Rough figures, taken from calculations and perturbed at random

1. monoclinic Ga2O3, Be_Ga substitution next to S substituting for O: approximate HSE06 binding energy (positive if they attract) (Be_Ga(-1) + S_O(0) → Be_Ga–S_O(-1)) 0.73 eV
2. monoclinic ZrO2 [P21/c], Mg_Zr substitutional defect as a nearest neighbour of Sc substituting for Zr: approximate HSE06 binding energy (positive if they attract) (Mg_Zr(-2) + Sc_Zr(-1) → Mg_Zr–Sc_Zr(-3)) 0.13 eV
3. Al [Fm-3m], Cu migration by the vacancy mechanism, fcc, on Al's site, paired with a vacancy of Al: approximate r2SCAN migration energy (in all three dimensions) 0.63 eV
4. diamond-cubic Ge, gallium atom occupying a germanium site next to an indium atom occupying a germanium site: approximate HSE06 binding energy for E_F pinned at the conduction band's bottom -0.4 eV
5. crystalline InGaZnO4, with Ga and Zn ordered in rows, Mg_Zn-V_Zn pair: approximate HSE06 (remark: the host may rearrange around Mg_Zn–v_Zn(0); the host may rearrange around v_Zn(0)) neutral-state association energy 0.03 eV
6. SiC [P63mc], migration of interstitial As, 4H, charge +1, unpaired electrons: 2: approximate HSE06 (remark: If the spin changes on the way, to 0 unpaired electrons, the barrier in HSE06 could be as low as 3.06 eV) migration barrier (within the (0 0 1) plane) 3.01 eV
7. HfO2 [Pca21], Si_Hf-Sr_Hf complex: approximate HSE06 Fermi-level-dependent binding energy at mid-gap 0.24 eV
8. wurtzite ZnO [P63mc], Cu_Zn substitution paired with In in place of one Zn atom: approximate HSE06 pair binding energy for a Fermi level at the valence band's top -0.15 eV
9. Al2O3 [C2/m], Mn on interstitial sites carrying total charge 0, θ-phase, unpaired electrons: 3: approximate HSE06 kinetic barrier to long-range diffusion (along [0 1 0]) 0.29 eV
10. alpha-quartz SiO2 [P3221], K interstitial immediately neighbouring C at a site normally held by Si: approximate HSE06 charge-neutral pair binding energy 2.6 eV
11. wurtzite GaN, one S atom in place of a host N atom immediately neighbouring one F atom in place of a host N atom: approximate HSE06 thermodynamic +3/+1 level above the valence band 2.25 eV
12. zinc-blende GaP [F-43m], interstitial H and a vacancy left by a missing Ga atom side by side: approximate HSE06 (remark: v_Ga can rearrange into a lower defect) binding energy (attraction positive) for v_Ga(-2) + H_i(+1) → v_Ga–H_i(-1) 1.99 eV
13. zinc-blende GaAs, nearest-neighbour pair of the Ga vacancy and the Sn_Ga substitutional defect: approximate HSE06 (remark: Sn_Ga–v_Ga can rearrange into a lower defect; v_Ga can rearrange into a lower defect) charge-conserving binding energy for Sn_Ga(+1) + v_Ga(-2) → Sn_Ga–v_Ga(-1) 1.21 eV
14. cubic BN, B vacancy with a single Mg atom replacing B as its nearest neighbour: approximate HSE06 (remark: Mg_B–v_B(+1) can rearrange into a lower defect; the host may rearrange around Mg_B–v_B(+1); Mg_B–v_B(0) can rearrange into a lower defect; Mg_B–v_B can rearrange into a lower defect) transition level for +1/0 relative to the VBM 0.17 eV
15. wurtzite BeO, nearest-neighbour pair of a vacant Be site and F at a site normally held by O: approximate HSE06 transition level above valence band (-1/-3) 9.83 eV
16. Hf0.5Zr0.5O2 in hafnia's polar orthorhombic form, with Hf and Zr in alternate (001) planes, fluorine atom occupying an oxygen site paired with lanthanum replacing a zirconium atom: approximate HSE06 transition level above valence band (+1/0) 0.64 eV
17. A-La2O3, nearest-neighbor pair of a hydrogen interstitial and hafnium replacing a lanthanum atom: approximate HSE06 (remark: a level of Hf_La(0) may be missing) binding energy with pair and constituents neutral 3.66 eV
18. 2H-WS2 [P63/mmc], W vacancy next to the N-on-S substitution: approximate HSE06 (remark: N_S–v_W(-3) may not be converged) binding energy for N_S(-1) + v_W(-2) → N_S–v_W(-3) -1.3 eV
19. cubic Sc2O3 [Ia-3], nearest-neighbor pair of F on the O site and a F_O substitution: approximate HSE06 binding energy with pair and constituents neutral 0.56 eV
20. AlN [P63mc], Zn interstitial with charge 0, wurtzite: approximate HSE06 migration barrier (within the (0 0 1) plane) 0.5 eV
21. LiTaO3, interstitial C, q = +4, rhombohedral: approximate r2SCAN (remark: In r2SCAN a form with the displaced host atom further from the guest, or the host further rearranged, lies up to 0.2 eV below the lowest compact form) activation energy for migration (in all three dimensions) 1.25 eV
22. silicon, Te at a Si site beside C replacing a Si atom: approximate HSE06 binding energy (positive if they attract) (C_Si(0) + Te_Si(+1) → C_Si–Te_Si(+1)) 0.48 eV
23. SiGe [F-43m], P migration by the interstitial mechanism, ordered zinc-blende, charge +1: approximate r2SCAN migration barrier (in all three dimensions) 0.56 eV
24. Si3N4, Zn interstitial with charge +2, β-phase: approximate r2SCAN (remark: The lowest form's or the saddle's largest moves, in the smaller cell and then in HSE06, add up to over 0.8 Å, so HSE06's value is less sure) rate-limiting migration barrier (along [0 0 1]) 0 eV
25. ZnS [F-43m], 0 state of Ni_i, zinc-blende: approximate r2SCAN activation energy for migration (in all three dimensions) 0.75 eV
26. zircon-type HfSiO4, Al on Si's site next to La on Hf's site: approximate HSE06 (remark: Al_Si–La_Hf can rearrange into a lower defect) binding energy (positive if they attract) (Al_Si(-1) + La_Hf(-1) → Al_Si–La_Hf(-2)) -0.43 eV
27. zinc-blende InP [F-43m], sulfur on the phosphorus site paired with an indium vacancy: approximate HSE06 (remark: S_P–v_In can rearrange into a lower defect; v_In(0) can rearrange into a lower defect; the host may rearrange around v_In(0); v_In can rearrange into a lower defect) binding energy (positive if they attract) (between neutral defects) 2.1 eV
28. rhombohedral LaAlO3, vacancy left by a missing La atom and the Ca-on-La substitution on neighbouring sites: approximate HSE06 (remark: Ca_La–v_La(-4) may not be converged) binding energy (positive if they attract) (Ca_La(-1) + v_La(-3) → Ca_La–v_La(-4)) -0.1 eV